Estimated by a model fitted to DFT

Formula, Theory, Remark, Interfacial work of separation [J m-2]
AgCl(100) (Fm-3m) deposited on GdScO3(001) (Pnma), ML-predicted r2SCAN+rVV10, -, 0.98
Ag(111) (Fm-3m) deposited on Pt3Ge(112) (I4/mcm), ML-predicted r2SCAN+rVV10, -, 2.5
Sn(110) (I4_1/amd) deposited on Nb5Te4(110) (I4/m), ML-predicted r2SCAN+rVV10, -, 0.82
ZrB12(111) (Fm-3m) deposited on Al2O3(0001) (R-3c), ML-predicted r2SCAN+rVV10, this method failed a lab check: work of separation, 1.68
SmRh(100) (Pm-3m) deposited on KNbO3(100) (Amm2), ML-predicted r2SCAN+rVV10, this method failed a lab check: work of separation, 1.44
GaPO4(0001) (P3_121) deposited on SrGeTeO6(0001) (P312), ML-predicted r2SCAN+rVV10, -, 2
SrHfO3(010) (Pnma) deposited on RbH(100) (Fm-3m), ML-predicted r2SCAN+rVV10, -, 1.63
Hf3Ge(100) (P4_2/n) deposited on LaAlO3(01-12) (R-3c), ML-predicted r2SCAN+rVV10, this method failed a lab check: work of separation, 2.08
Pb(111) on top of α-cristobalite-structured SiO2(001), ML-predicted r2SCAN+rVV10, this method failed a lab check: a work of adhesion's change between two substrates, 0.85
ScSe(100) (Fm-3m) deposited on InTe(100) (Fm-3m), ML-predicted r2SCAN+rVV10, -, 0.86
Al3Sc(111) on top of KTaO3(110), ML-predicted r2SCAN+rVV10, this method failed a lab check: a work of adhesion's change between two substrates, 1.18
F-43m ZnTe(100) on P4/nmm PbClF(001), ML-predicted r2SCAN+rVV10, -, 0.23